A fitted model's guesses for possibly hypothetical materials:

crystal	theory	remark	Schottky barrier Φn [eV]
LiO(10-10) with an Ag(111) overlayer, fit 2	ML-r2SCAN+rVV10 with HSE06 band edges	this method failed a lab check	3.04
hexagonal MoS2(0001) with a Ta(110) overlayer	ML-r2SCAN+rVV10 with HSE06 band edges	this method failed a lab check	0.68